Estimates from a network trained on simulations for materials that may not exist (not calculations):

Calculations on Ba3La on amorphous SiO2 with ML-r2SCAN (remark: a learned potential made the glass) yield a W_sep (unrelaxed) of 3.13 J/m2.

Calculations on a crystalline Y3Hf electrode on amorphous Al2O3, with 4.5 O/nm² at the interface with ML-r2SCAN (remark: a learned potential made the glass; this method failed a lab check) yield an effective metal work function of 3.20 eV.

Calculations on NaTaO3/KTa0.5Sb0.5O3 on KSbO3(001) with an ML model of a dielectric-dependent hybrid + spin-orbit coupling (remark: this method failed a lab check) yield a valence-band offset (NaTaO3 minus KTa0.5Sb0.5O3) of 0.35 eV.

With ML-r2SCAN, we obtain for F6 Fr2 Na1 Rh1 (space group No. 225) a modulus of elasticity in shear of 22.7 GPa.

Calculations on a TaS2 contact to single-layer MoS2 with ML-r2SCAN+rVV10 with HSE06 band edges (remark: this method failed a lab check) yield a Schottky barrier height for electrons of 1.71 eV.

With ML-r2SCAN+rVV10, we obtain for monoclinic BiVO4 (010) covered by Bi2O2Te (101) (remark: this method failed a lab check) a work of separation of 0.46 J/m2.

With ML-HSE06, we obtain for Sb incorporated on the S sublattice in B1 S1 (space group No. 166) (remark: further charges may be stable) a (-1/0) charge transition level above the VBM of 1.01 eV.

Calculations on a Be monovacancy in Be1 Mg1 Se2 (space group No. 113) with ML-DD-RSH-CAM (remark: further charges may be stable) yield a (0/+1) charge transition level above the VBM of 0.62 eV.

With ML-HSE06, we obtain for Na5GaAsO5 (space group Fmmm) an optical dielectric constant of 3.09.

Calculations on Ag1 Cr1 Se2 (space group No. 227) with ML-r2SCAN yield a r2SCAN electronic dielectric constant of 13.6.

Calculations on the (011) surface plane of Mo1 O72 W5 Y36 (space group No. 2) with ML-r2SCAN yield an E_surf of 1.03 J/m2.

Calculations on amorphous Mg48As36Al16 oxide with ML-r2SCAN (remark: a learned potential made the glass) yield an energy of formation (E_form) of -2.60 eV/atom.

With ML-r2SCAN+rVV10, we obtain for TiN (100) covered by ZrS2 (0001) (remark: this method failed a lab check) a work of separation of 1.05 J/m2.

With ML-r2SCAN+rVV10 with HSE06 band edges, we obtain for Mo incorporated on the vanadium sublattice in O9 Se2 V2 (space group No. 14) (remark: further charges may be stable) a (0/+1) charge transition level above the VBM of 2.39 eV.

Calculations on the (100) surface plane of N1 Nb1 O1 (space group No. 14) (from the bulk band edges) with ML-r2SCAN yield an ionization potential of 7.28 eV.

With ML-r2SCAN+rVV10 with HSE06 band edges, we obtain for the Ni3Se2 (10-11)/CaTe (100) contact (remark: this method failed a lab check) a Schottky barrier height for electrons of 1.32 eV.

Calculations on the InP3/SiGe (001) metal-semiconductor junction with ML-r2SCAN with HSE06 band edges (remark: this method failed a lab check) yield a Schottky barrier height for electrons of 0.51 eV.

With ML-HSE06, we obtain for Cr3 Se4 Te12 Zr6 (space group No. 25) a predicted electronic band gap of 0.00 eV.

With an ML model of a dielectric-dependent hybrid + spin-orbit coupling, we obtain for β-Al0.25In0.25Ga1.5O3/β-Al1.5In0.5O3 on β-In0.25Ga1.75O3(010) (remark: this method failed a lab check) a conduction-band offset (β-Al1.5In0.5O3 minus β-Al0.25In0.25Ga1.5O3) of 0.83 eV.

With ML-r2SCAN+rVV10 with HSE06 band edges, we obtain for the Na2S5 (110)/LaCrO3 (100) heterojunction a valence-band offset (Na2S5 minus LaCrO3) of 0.40 eV.

Calculations on Cr2 Fe1 Ir1 N1 (space group No. 139) with ML-r2SCAN yield an ω_p of 3.55 eV.

With ML-r2SCAN+rVV10, we obtain for a-In-Zn-Al-O (cation ratio In:Zn:Al = 49:40:11) (remark: a learned potential made the glass) a formation energy relative to the pure elements of -1.86 eV/atom.

With ML-r2SCAN, we obtain for a-Zn-Sn-Si-O (cation ratio Zn:Sn:Si = 65:28:7) (remark: a learned potential made the glass) a static dielectric constant of 13.3.

Calculations on Ge on O's site in SnO2 (space group Pbcn) with ML-HSE06 (remark: further charges may be stable) yield a (-1/0) charge transition level above the VBM of 3.22 eV.

Calculations on Fe1 Fr1 O8 S1 Se1 (space group No. 18) with ML-r2SCAN yield an electron band mass of 14.8 m_0.

With ML-r2SCAN+rVV10, we obtain for TbBi3Se6 (space group P21/m) an enthalpy of formation of -0.85 eV/atom.

With ML-r2SCAN, we obtain for Fe3 Ge4 In1 Zr4 (space group No. 111) a modulus of elasticity in shear of 71 GPa.

With ML-r2SCAN, we obtain for the (211) surface plane of Fe1 N1 Sr3 (space group No. 221) an E_surf of 0.55 J/m2.

With ML-r2SCAN+rVV10, we obtain for BL InCl (remark: this method failed a lab check) a work of separation of 0.341 J/m2.

Calculations on F6 Fe3 Fr2 I4 Zn1 (space group No. 123) with ML-HSE06 yield a predicted electronic band gap of 3.22 eV.

Calculations on the (0001) surface of NbV4Mo12W3 (space group R-3m) with ML-RPBE yield a RPBE-calculated adsorption energy E_ads for CH of 0.66 eV.

With ML-r2SCAN, we obtain for the (12-32) surface of LiSr3SbO6 (space group R-3c) an E_surf of 1.18 J/m2.